Machine-learning estimates, not calculations

2H-MoS2, Sr on Mo's site next to interstitial H
functional: ML-HSE06
charge-conserving binding energy for Sr_Mo(-1) + H_i(+1) → Sr_Mo–H_i(0): 1.12 eV

wurtzite GaN, Fe_Ga-Ga_i complex
functional: ML-HSE06
binding energy (positive if they attract) (Fe_Ga(0) + Ga_i(+3) → Fe_Ga–Ga_i(+3)): 1.03 eV

wurtzite AlN, complex of Si occupying one Al site and substitutional Fe on the Al site at nearest-neighbour separation
functional: estimated HSE06
binding energy (positive if they attract) (between neutral defects): 2.9 eV

monoclinic HfO2 (P21/c), Sr on the Hf site beside a B atom occupying a Hf site
functional: ML-HSE06
neutral-state association energy: 2 eV

α-quartz SiO2 (P3221), Cu_i defect and the Ag-on-Si substitution on neighbouring sites
functional: ML-estimated HSE06
binding energy for Ag_Si(-2) + Cu_i(+1) → Ag_Si–Cu_i(-1): 3.4 eV

Hf0.5Zr0.5O2 in hafnia's polar orthorhombic form, with Hf and Zr in alternate (001) planes, Ba in place of one Zr atom paired with substitutional C on the O sublattice
functional: ML-predicted HSE06
binding energy associated with Ba_Zr(-2) + C_O(+6) → Ba_Zr–C_O(+4): 3.37 eV

diamond (C), Sb_C-Be_i pair
functional: ML-estimated HSE06
binding energy for all-neutral constituents: 0.45 eV

4H-SiC, complex of Al on the C site and Cu in place of one Si atom
functional: ML-HSE06
binding energy (positive if they attract) (Fermi level at the conduction band's bottom): -0.57 eV

bixbyite In2O3 (Ia-3), Hf_In-P_In complex
functional: estimated HSE06
reaction energy gain for Hf_In(+1) + P_In(+2) → Hf_In–P_In(+3): -0.25 eV

crystalline InGaZnO4, with Ga and Zn ordered in rows, complex of substitutional La on the In sublattice and substitutional Sn on the Zn sublattice
functional: surrogate HSE06
binding energy for E_F pinned at the valence band's top: -0.1 eV

monoclinic ZrO2, Sb_Zr-Zn_Zr complex
functional: ML-estimated HSE06
pair binding energy (Sb_Zr(+1) + Zn_Zr(-2) → Sb_Zr–Zn_Zr(-1)): 0.62 eV

hexagonal BN, Li_B-N_B complex
functional: estimated HSE06
fixed-charge binding energy (q = -1): 2.7 eV

θ-Al2O3, Cr_i-H_i complex
functional: ML-predicted HSE06
E_B (neutral): 2.96 eV

rhombohedral LaAlO3, substitutional Si on the Al site immediately neighbouring a single Li atom replacing La
functional: ML-HSE06
binding energy (Fermi level at the conduction band's bottom): 0.4 eV

beta-Ga2O3 (C2/m), Ti on the Ga site beside a B atom occupying a Ga site
functional: surrogate HSE06
complex binding energy with E_F at the host's own trapped hole's level: -0.14 eV

orthorhombic Si2N2O, 1NN complex of W at a site normally held by Si with the B-on-Si substitution
functional: surrogate HSE06
energy released by the reaction B_Si(-1) + W_Si(+2) → B_Si–W_Si(+1): 1.77 eV

zinc-blende GaAs, nearest-neighbour configuration of the Sc_Ga substitutional defect and the Re_Ga substitutional defect
functional: estimated HSE06
equilibrium binding energy at mid-gap: 0.12 eV

wurtzite ZnO (P63mc), arsenic substituting for oxygen next to a chlorine interstitial
functional: surrogate HSE06
stabilization energy of the pair in As_O(+1) + Cl_i(+1) → As_O–Cl_i(+2): 0.11 eV

rutile GeO2 (P42/mnm), complex of a Ge_O substitution and a Li_i interstitial
functional: ML-predicted HSE06
neutral complex dissociation energy: 1.76 eV

diamond-cubic Ge (Fd-3m), nickel atom at an interstitial site beside indium in place of one germanium atom
functional: ML-predicted HSE06
binding energy of the pair in charge state 0: 0.39 eV

zinc-blende ZnTe, single Br atom replacing Te as a nearest neighbour of an interstitial O atom
functional: surrogate HSE06
charge-conserving binding energy for Br_Te(0) + O_i(0) → Br_Te–O_i(0): 0.32 eV

c-Si, Li occupying one Si site in the first coordination shell of a single N interstitial
functional: ML-HSE06
charge-conserving binding energy for Li_Si(-1) + N_i(+1) → Li_Si–N_i(0): 2.2 eV

In0.5Ga0.5As, with In and Ga in alternate (001) planes (the real alloy is mostly random), Mo occupying one In site as a nearest neighbour of substitutional Ti on the Ga site
functional: ML-HSE06
binding energy for Mo_In(+1) + Ti_Ga(+1) → Mo_In–Ti_Ga(+2): -0.22 eV